At the ML-r²SCAN+rVV10 level, C10H14B2Cl4Bi2O4Pt (P-1) shows an electron effective mass m* of 3.1 m_e. At the ML-r2SCAN level, ordered Zn3Mo0.5W0.5N4 (Pmn21) shows an electron effective mass m* of 2.09 m_e.